Compound & Space group & Theory & Predicted band gap [eV] \\
\hline
tetragonal ZnGa$_{2}$SiN$_{4}$ & I$\bar{4}$ & ML-HSE06 & 3.9 \\
Ba4LiYSn2H4O8 & Pmma & ML-HSE06 & 3.7 \\
orthorhombic MnPtO$_{3}$ & Pnma & ML-HSE06 & 1.7 \\
orthorhombic Sr$_{8}$Mg$_{2}$In$_{3}$Au$_{6}$ & Imm2 & ML-HSE06 & 0.0 \\